Within ML-r2SCAN, Cu2Al2TeSe3 (C2) is found to have a highest phonon frequency of 377 cm-1.